Output of a DFT surrogate for materials that may not exist:

formula; space group; system; method; result
Al₉Cu₂Fe₉Ni₄; P2/m, No. 10; -; ML-r²SCAN; heat of formation -0.3 eV per atom
Nb6InSb; Pm-3; (211) surface; ML-PBEsol; surface energy γ 2.1 J/m2